Estimated by a model fitted to DFT

AlB2-type YbSi2(11-20)/hexagonal Re(0001) by ML-predicted r²SCAN+rVV10 → work of separation 3.45 J/m²
Pm-3m TbZn(111) on Pm-3m NdB6(111) by ML-predicted r²SCAN+rVV10 → work of separation 2.29 J/m²
CsCl-type TbZn(100)/cubic SrMg(111) by ML-predicted r²SCAN+rVV10 → work of separation 1.61 J/m²
Fd-3m HfMo2(111) on Pbcn Mo2C(010) by ML-predicted r²SCAN+rVV10 → work of separation 5.35 J/m²
orthorhombic K2Se3(010)/cubic BaSe(100) by ML-predicted r²SCAN+rVV10 → work of separation 0.38 J/m²
MAX-phase Ti2AlN(0001)/hexagonal Ti(10-11) by ML-predicted r²SCAN+rVV10 → work of separation 4.6 J/m²
tetragonal TiAl3(101)/cubic antiperovskite Ca3PN(100) by ML-predicted r²SCAN+rVV10 (remark: this method failed a lab check: work of separation) → work of separation 2.05 J/m²
hexagonal Nb3S4(10-10)/rock-salt HgPo(100) by ML-predicted r²SCAN+rVV10 → work of separation 1.42 J/m²
Ni(001)/N-ended tungsten carbide-type TaN(10−12) interface by ML-predicted r²SCAN+rVV10 (remark: this method has passed no lab check, and failed one on pairs that react) → work of separation 3.1 J/m²
orthorhombic AuSn4(001)/hexagonal WC(11-20) by ML-predicted r²SCAN+rVV10 → work of separation 2.38 J/m²
Pm-3m LuPd(100) on Fm-3m TbAs(100) by ML-predicted r²SCAN+rVV10 → work of separation 2.05 J/m²
Im-3m V(100) on Fd-3m LaRu2(100) by ML-predicted r²SCAN+rVV10 → work of separation 4.61 J/m²
orthorhombic PtSi(011)/trigonal La2O2S(0001) by ML-predicted r²SCAN+rVV10 (remark: this method failed a lab check: work of separation) → work of separation 1.64 J/m²
fcc Pt(100)/cubic CoAl2O4(110) by ML-predicted r²SCAN+rVV10 (remark: this method failed a lab check: work of separation) → work of separation 1.68 J/m²
cubic La(100)/tetragonal TaO2(100) by ML-predicted r²SCAN+rVV10 → work of separation 1.66 J/m²
Fm-3m HfN(100) on Pnma Ca3SiO(001) by ML-predicted r²SCAN+rVV10 (remark: this method failed a lab check: work of separation) → work of separation 0.82 J/m²